Machine-learning estimates, not calculations

surrogate r²SCAN+rVV10 gives P-3m1 TiSe2(0001) on I-42d MgSiAs2(001) (remark: this method failed a lab check: work of separation) an ideal work of separation of 0.46 J m⁻².

surrogate r²SCAN+rVV10 gives Pnma Ba3GeO(010) on Pca21 ZrO2(110) an ideal work of separation of 1.38 J m⁻².

surrogate r²SCAN+rVV10 gives P-3m1 Ti2O (01-11) deposited on Fm-3m Pb (111) an ideal work of separation of 1.72 J m⁻².

surrogate r²SCAN+rVV10 predicts that Pmmn Cu3Al(021) on R-3m TlBiS2(0001) (remark: this method failed a lab check: work of separation) has an ideal work of separation of 0.56 J m⁻².

surrogate r²SCAN+rVV10 predicts that Ga(010) on YF3(001) (β-YF3 structure) (remark: this method failed a lab check: a work of adhesion's change between two substrates) has an ideal work of separation of 0.45 J m⁻².

surrogate r²SCAN+rVV10 gives Ibam V6Si5 (011) deposited on P42/mnm TiO2 (110) (remark: this method failed a lab check: work of separation) an ideal work of separation of 1.57 J m⁻².

surrogate r²SCAN+rVV10 predicts that R-3m KLuS2 (10-14) deposited on R-3m RbDyO2 (10-14) has an ideal work of separation of 0.71 J m⁻².

surrogate r²SCAN+rVV10 gives Pm-3m LaZn (110) deposited on Fm-3m KCl (110) (remark: this method failed a lab check: work of separation) an ideal work of separation of 0.47 J m⁻².

surrogate r²SCAN+rVV10 gives Pm-3m YMg (100) deposited on I41/a CaZnF4 (001) (remark: this method failed a lab check: work of separation) an ideal work of separation of 2.19 J m⁻².

surrogate r²SCAN+rVV10 gives Fd-3m PrMg2 (111) deposited on Fd-3m ZrW2 (111) an ideal work of separation of 3.34 J m⁻².

surrogate r²SCAN+rVV10 gives C2/m Ta2Te3 (20-1) deposited on P63/mmc Ti (0001) an ideal work of separation of 1.79 J m⁻².

surrogate r²SCAN+rVV10 predicts that R-3m KLaTe2 (11-20) deposited on P4/nmm BiOBr (001) has an ideal work of separation of 0.29 J m⁻².

surrogate r²SCAN+rVV10 gives P-6m2 TaN (11-20) deposited on R-3m RbHoS2 (10-14) (remark: this method failed a lab check: work of separation) an ideal work of separation of 1.55 J m⁻².

surrogate r²SCAN+rVV10 gives Cmce CoGe2(111) on Pm-3m NbIr3(110) an ideal work of separation of 3.95 J m⁻².

surrogate r²SCAN+rVV10 gives P4/nmm ZrSiSe (001) deposited on F-43m NiMnSb (100) an ideal work of separation of 1.32 J m⁻².

surrogate r²SCAN+rVV10 gives Fddd TiGe2(111) on R-3m Ba3Nb2O8(01-12) (remark: this method failed a lab check: work of separation) an ideal work of separation of 0.72 J m⁻².

surrogate r²SCAN+rVV10 gives Fm-3m Rh(111) on Pm-3m PbTiO3(110) (remark: this method failed a lab check: work of separation) an ideal work of separation of 1.58 J m⁻².

surrogate r²SCAN+rVV10 gives P-6m2 MoP (0001) deposited on P42/mnm SnO2 (101) (remark: this method failed a lab check: work of separation) an ideal work of separation of 3.76 J m⁻².

surrogate r²SCAN+rVV10 gives P-6m2 MoP (0001) deposited on P63/mcm Y5Ge3 (0001) an ideal work of separation of 3.49 J m⁻².

surrogate r²SCAN+rVV10 gives Pm-3m Ti3AlC (100) deposited on P-62m TaN (11-20) an ideal work of separation of 3.95 J m⁻².

surrogate r²SCAN+rVV10 gives Fm-3m Cu (111) deposited on Pm-3m Cu3Au (111) an ideal work of separation of 3.12 J m⁻².

surrogate r²SCAN+rVV10 predicts that I41md NbAs (103) deposited on Cmmm Ta5B6 (010) has an ideal work of separation of 2.86 J m⁻².

surrogate r²SCAN+rVV10 predicts that I4/m Nb5Se4 (110) deposited on P63/mmc Be (10-11) has an ideal work of separation of 1.37 J m⁻².

surrogate r²SCAN+rVV10 predicts that TiAl (101) on top of Na2O (111) (remark: this method failed a lab check: a work of adhesion's change between two substrates) has an ideal work of separation of 0.5 J m⁻².